Estimates, from a fitted model

ML-estimated smallest direct gap [electronvolts]:
O0.98Sn0.02, 2.8
CuTa2O6, 2.3
Sc4As2Pb2S11, 2.1
CuSO2, 3.1
InCrTe3, 0.59
SrErAgS3, 2.9
SrYAgS3, 2.9
ZnCdSn2Sb4, 0.46